Approximate values: calculated results with some random noise added.

For H as an interstitial at the interface of In0.5Ga0.5As on InP(001) (1.43×10¹⁴ per cm²), the approximate DFT-HSE06 energy of an interstitial at the interface relative to the main interface site is about 0.0 eV.
Evaluating the work per unit area to rigidly separate the interface for the RuO2(110)/single-layer Sb2Te3 junction (remark: the sheet didn't stay whole) with approximate r2SCAN+rVV10 gives 0.54 J/m².
Applied to the Sn(Ge)–Sn(Ge) pair in zinc-blende Si0.5Ge0.5 (ordered mixed crystal) (remark: Sn_Ge–Sn_Ge(0) can rearrange into a lower defect), approximate DFT-r2SCAN gives the E_rel (lowest found at r = 5.55 Å, q = 0, zero at the nearest pair) as 0.01 eV.
For N on P's site next to a vacancy of In in zinc-blende InP (F-43m) (remark: N_P–v_In can rearrange into a lower defect), the approximate DFT-HSE06 metastable double acceptor level (1-/2-) below Ec is 0.8 eV.
In approximate DFT-HSE06, the donor level (1+/0) above Ev associated with the F(i)–Al(Zn) pair in indium gallium zinc oxide (P2/m, ordered mixed crystal) (remark: the host may rearrange around Al_Zn–F_i(+1)) is 0.32 eV.
Going by approximate HSE06+SOC, the valence band offset Ev(In0.4375Al0.3125Ga0.25As0.4375P0.5625) − Ev(In0.5Al0.125Ga0.375As0.25P0.75) for the interface of In0.4375Al0.3125Ga0.25As0.4375P0.5625 with In0.5Al0.125Ga0.375As0.25P0.75 on GaAs(001) should be about -0.15 eV.
The double acceptor level (1-/2-) above Ev obtained with approximate DFT-HSE06 for As on Si's site next to a vacancy of O in alpha-quartz SiO2 (P3221) (remark: at or just beyond a band edge in HSE06) is 7.55 eV.
For Ru(i) diffusion in zinc-blende gallium monoarsenide (doubly positive) (remark: At the highest saddle the closed shell isn't the lowest electronic state; If the spin changes on the way, to 2 unpaired electrons, the barrier in r2SCAN in the smaller cell could be as low as 1.29 eV; If the spin changes on the way, to 4 unpaired electrons, the barrier in r2SCAN in the smaller cell could be as low as 1.36 eV), approximate DFT-HSE06 gives the migration barrier in all three dimensions as about 1.71 eV.
Density functional theory with approximate DFT-HSE06 puts the donor level (1+/0) below Ec for the N(O)–Ca(Hf) pair in monoclinic hafnium dioxide (P21/c) at 3.5 eV.
Q: What is the approximate r2SCAN (VASP, relaxed) segregation energy E_seg from the bulk for substitutional As on Si site 2 (2 Ge and 2 Si neighbors) in layer 4 of the a-Ti0.62(Si,Ge)0.38/Si0.5Ge0.5 interface (sample 1)? A: about -0.53 eV.
Based on approximate DFT-r2SCAN, the shift in band alignment of In0.5Ga0.5P with respect to GaAs for Sc_Ga or Sc_In at the In0.5Ga0.5P/GaAs(001) interface (impurity sheet density 1.56×10¹⁴ cm⁻²) is estimated at 0.0 eV.
Turning to O on P's site next to a vacancy of P in zinc-blende InP (F-43m) (remark: the host may rearrange around O_P–v_P(+2)), the approximate DFT-HSE06 pairing energy for (O(P)–V(P)) (q = +2) formed from O(P) (q = +1) + V(P) (q = +1) (positive = bound) amounts to -0.11 eV.
